Values estimated by a neural network for materials that may not exist

## In6MoO12 [C2/m], (101) surface, from the bulk band edges
ML-r2SCAN results
ionization energy: 7.20 eV

## zirconium molybdate (20-1)/tellurium dioxide (101) heterojunction
ML-r2SCAN+rVV10 with HSE06 band edges results
valence band offset of ZrMo2O8 with respect to TeO2: -1.27 eV

## InAlTe3 [Cc], (010) surface, from the bulk band edges
ML-r2SCAN+rVV10 results
ionization energy: 5.19 eV

## Na3NO4 [Pbca]
ML-r2SCAN results
predicted bandgap energy: 4.12 eV

## Fe4Pt3Ge [I4/mmm]
ML-PBEsol results
shear modulus: 78 GPa

## Al6BiO8Tm(110) surface [Fm-3m]
ML-r2SCAN results
remark: 4f levels left out
ionization energy: 4.17 eV

## ordered Mg0.25Zn0.75S [P-43m], point defect Ga_Zn
ML-HSE06 results
remark: further charges may be stable
trap level E_t − E_v (0/+1): 3.45 eV

## monolayer MoSSe (S side down) on Ta2Se
ML-r2SCAN+rVV10 results
work of adhesion W_adh for rigid separation: 0.37 J/m2